Estimates, from a fitted model

ML-estimated lattice thermal conductivity [W/(m K)]
Te₀.₉₂Se₀.₀₈ 1.1
NaBaAs 1.4
In₆Bi₉Na₁₁ 0.78
Mg₂Ce₃As₆ 2.6
ILaSe 1.1
ZnHg₂MgS₄ 1.1
Zr(AlP)2 17
AgBe₆Ba₄Sb₇ 1.9
CoZn₂Sb 2.2
Na8Sn2Sb [R-3m] 0.63
AuSeCl [P3m1] 1.1
Al2Ba5P6 1.3
Eu5Ga2Cl6 1.4
Ir5P1.5Si1.5 4.6
RuGe₀.₁₂Sb₂Te₀.₈₈ [Im3̄, #204] 1.3
Ta₂Se₄Br₁₀O [P1̄, #2] 0.45